Surrogate-model predictions

Q: What does ML-predicted r2SCAN give for C_N + V_N complex [0] in Si2N2O [Cmc21] (orthorhombic)?
A: The kinetic barrier to long-range diffusion is 4.51 eV.

Task: estimate the estimated HSE06 result for substitutional In on the Ga site and a single Ga atom replacing P side by side in zinc-blende GaP [F-43m].
Answer: neutral binding energy 0.29 eV

Q: What does ML-estimated HSE06 give for the Li_In-Nb_Ga pair in crystalline InGaZnO4, with Ga and Zn ordered in rows (remark: shallow levels aren't counted)?
A: The thermodynamic +2/+1 level above the valence band is 0.13 eV.

Task: estimate the surrogate HSE06 result for C on O's site next to interstitial O in A-La2O3.
Answer: energy lowering upon pairing, C_O(-2) + O_i(-2) → C_O–O_i(-4) -0.26 eV

Q: What does ML-HSE06 give for Se substituting for Si adjacent to Ge substituting for Si in 4H-SiC [P63mc]?
A: The E_B (neutral) is 0 eV.

Q: What does ML-HSE06 give for Si at a site normally held by Ga paired with Sb occupying one Ga site at nearest-neighbour distance in wurtzite GaN [P63mc] (remark: shallow levels aren't counted)?
A: The transition level above valence band (+2/+1) is 2.98 eV.

Q: What does surrogate HSE06 give for S on O's site next to Te on O's site in α-quartz SiO2 [P3221] (remark: shallow levels aren't counted)?
A: The 0/-1 ionization level above the VBM is 7.2 eV.

Task: estimate the ML-HSE06 result for an Ag_Zn substitution paired with carbon in place of one zinc atom in wurtzite ZnO.
Answer: binding energy (positive if they attract) (Ag_Zn(-1) + C_Zn(+2) → Ag_Zn–C_Zn(+1)) 1.51 eV